Values estimated by a neural network for known or invented materials:

| Formula | Symmetry | Case | Method | Migration energy barrier [eV] |
|---|---|---|---|---|
| wurtzite-stannite MnCu2GeS4 | - | migration of the Cu vacancy, ion charge: 1, path: the easiest | ML-r²SCAN on a learned potential's paths | 0.90 |
| magnesium gallium oxide (MgGa2O4) | No. 227 | interstitial Mg (Mg(i)) diffusion, ion charge: 2, path: the easiest | ML-r²SCAN on a learned potential's paths | 0.51 |
| InBaKP2 | No. 12 | migration of the K vacancy, ion charge: 2, path: the easiest | ML-HSE06 on a learned potential's paths | 0.52 |
| MnZrGe | No. 62 | migration of the Zr vacancy, path: the easiest | ML-r²SCAN on a learned potential's paths | 2.10 |